Estimates for ideal, clean interfaces

Pm-3m SrTl(110) on P-3m1 Sc2C(0001) by ML-estimated r2SCAN+rVV10 → work of separation 1.7 J m-2
cubic scandium antimonide (100)/cubic tantalum(110) stack by ML-estimated r2SCAN+rVV10 → work of separation 2.6 J m-2
trigonal titanium disulfide (0001)/tetragonal germanium dioxide (110) stack by ML-estimated r2SCAN+rVV10 → work of separation 0.3 J m-2
trigonal SrMg2Sb2(10-11)/cubic ScPtSb(100) stack by ML-estimated r2SCAN+rVV10 → work of separation 1.1 J m-2
tetragonal MnPd(101)/cubic Ti3InN(100) stack by ML-estimated r2SCAN+rVV10 → work of separation 3.1 J m-2
cubic lanthanum monosulfide (100)/rhombohedral copper gallium oxide (01-12) stack by ML-estimated r2SCAN+rVV10 (remark: this method failed a lab check: work of separation) → work of separation 1.1 J m-2
Cmcm FeAl6(001) on Cmcm NiB(111) by ML-estimated r2SCAN+rVV10 → work of separation 2.7 J m-2
P4/mmm MnPd(110) on Pm-3m SrTiO3(110) by ML-estimated r2SCAN+rVV10 (remark: this method failed a lab check: work of separation) → work of separation 1.3 J m-2